Neural-network predictions for possibly hypothetical materials (not calculations).

ML-HSE06 run on monoclinic WBO3 in C2/c, monoclinic finished: predicted band gap = 2.78 eV
ML-HSE06 run on Lu2In4Bi2Te3S9 in Pnma finished: predicted band gap = 1.78 eV
ML-HSE06 run on monoclinic As2VFS6 in P2_1/c, monoclinic finished: predicted band gap = 1.94 eV
ML-G0W0 with spin-orbit coupling run on orthorhombic CdZn2O3 in Imm2, orthorhombic finished: predicted band gap = 1.68 eV
ML-HSE06 run on rhombohedral LiAm2VO6 in R-3, rhombohedral finished: predicted band gap = 1.55 eV
ML-G0W0 with spin-orbit coupling run on monoclinic SiGe3Te3Os4Pb in P2_1, monoclinic finished: predicted band gap = 0.84 eV
ML-HSE06 run on tetragonal Al3Tl8RuF20 in P4/mmm, tetragonal finished: predicted band gap = 2.51 eV
ML-HSE06 run on monoclinic Ca(BF4)2 in C2/m, monoclinic finished: predicted band gap = 10.29 eV
ML-HSE06 run on RbPbSbBr6 in P-31c finished: predicted band gap = 3.51 eV
ML-HSE06 run on monoclinic Ba2P2Se5 in P2_1, monoclinic finished: predicted band gap = 1.96 eV
ML-HSE06 run on rhombohedral SrCo2V2O8 in R-3, rhombohedral finished: predicted band gap = 3.61 eV
ML-HSE06 run on orthorhombic Cs2TcO3F3 in Cmc2_1, orthorhombic finished: predicted band gap = 4.43 eV